Estimated by a model fitted to DFT

Compound	Case	Functional	Remark	Ε(+2/+1) referenced to the valence band edge [eV]
bixbyite Y2O3	Ag on Y's site next to Si on Y's site	surrogate HSE06	shallow levels aren't counted	0.51